At the ML-DFT (r2SCAN) level, K2SrOsO6 (space group I4/m) shows a m_e* of 0.92 mₑ.
At the ML-r2SCAN+rVV10 level, the potassium samarium iodide KSmI₄ (space group P2₁/c) shows a m_e* of 1.86 mₑ.
According to ML-r2SCAN+rVV10, Na₃O₈P₂Sc (space group C2/m) has a m_e* of 3.1 mₑ.
According to ML-r2SCAN+rVV10, C₂₇H₂₄FeN₂ (space group P1) has a m_e* of 8.6 mₑ.
At the ML-DFT (r2SCAN) level, ordered Ba₂Sn₀.₅Ge₀.₅PdO₆ (space group C2/m) shows a m_e* of 2.05 mₑ.
At the ML-r2SCAN+rVV10 level, BrHHgS (space group P6₃mc) shows a m_e* of 0.271 mₑ.
According to ML-DFT (r2SCAN), V2P4Pd2PtO21 (space group P-1) has a m_e* of 2.9 mₑ.
According to ML-DFT (r2SCAN), AlGeAs (space group P3m1) has a m_e* of 0.30 mₑ.